Surrogate-model predictions

HfO2 [Pca21], Ti_Hf-W_Hf pair | surrogate HSE06 (remark: shallow levels aren't counted) | E_C − ε(+3/+2) 5.83 eV